a-Ga-Pb-P-Ge-O (cation ratio Ga:Pb:P:Ge = 45:30:19:6) by ML-r2SCAN+rVV10 (remark: a learned potential made the glass) -> mass density (ρ) 5.61 g/cc